Surrogate-model predictions

surrogate HSE06 hybrid DFT gives Mg on C's site next to vanadium (V, which isn't a vacancy) on Si's site in 3C-SiC (F-43m) an Eb (positive means attraction) for EF at the CBM of 0.98 eV.
ML-HSE06 gives N on Si's site next to interstitial Na in Si-I a binding energy (positive if they attract) (Fermi level at the valence band's top) of -0.16 eV.
ML-HSE06 gives substitutional Al on the Ge site with a single H interstitial as its nearest neighbour in SiGe, ordered as zinc blende (the real alloy is random) a binding energy evaluated at mid-gap of 0.67 eV.
ML-HSE06 gives a complex of cadmium substituting for aluminum and gallium on the aluminum site in alpha-Al2O3 (R-3c) a binding energy at E_F = the conduction band's bottom of -0.61 eV.